These calculated values have been blurred a little, so none is exact

HfO2 in Pca21, Ta replacing a Hf atom paired with an Y_Hf substitution
functional: approximate HSE06
remark: some electrons of Ta_Hf–Y_Hf(-3) may be the host's own
transition level above valence band (-1/-3): 5.73 eV